orthorhombic Nb₂O₅ in Pmmn
functional: ML-DFT (r2SCAN)
electron polaron mass: 1.12 m_e